Estimates, from a fitted model

# ML-estimated coefficient of thermal expansion [10⁻⁶/K]; ML-estimated thermal conductivity [W/(m K)]; ML-estimated average atomic volume [Å³]; ML-estimated shear modulus [GPa]
aluminum gallium oxide Al0.33Ga1.67O3: 6.3 8.9 10.30 85
AlV5B2: 8.5 30.2 11.69 137
cadmium bismuth lead oxide Cd2Bi6PbO12: 13.2 0.95 16.66 26.1
potassium mercury chloride K2HgCl3: 36.0 0.80 29.9 8.1
B4.222C0.2N0.8: 5.9 53 7.24 201
silver strontium indium selenide AgSr2InSe4: 13.9 0.73 27.1 21.5
Al6Ba0.08Ca3.92O13: 5.1 4.25 14.47 38.4
AuAl4: 15.3 44.8 17.24 44.1
CuGe4O12Pr2: 7.4 2.78 13.69 39.0
zirconium molybdenum oxide ZrMoO4: 5.8 5.2 11.24 98
intermetallic Rh4Pd: 9.0 113 13.94 123
Cu0.28Zn0.72O: 6.5 8.1 11.41 39.3
HfS1.94Se0.06: 12.1 6.0 22.4 27.3
lead cadmium telluride Pb0.91Cd0.09Te: 20.5 1.28 33.0 22.7
Ti1.57Pt0.43: 10.1 8.9 16.15 42.7
As1 S4 Sc1: 13.8 2.66 23.0 14.5
Fe2N0.65S0.0081C0.2619: 17.6 5.6 9.82 75
Rb0.94Ti0.27Ni0.73O2 (R-3m): 17.9 1.64 15.91 27.3
Sr4LuB3O10: 9.8 1.72 13.39 41.8
BaGa2SiSe6: 11.2 0.65 26.1 20.0
Li2Y2Si3F20: 17.9 2.03 11.90 26.4
Mn5B3: 10.1 18.9 9.19 142
O9 Se1 Yb4: 9.1 2.81 12.54 64
intermetallic Ag0.98Tl0.02: 19.3 276 17.23 29.2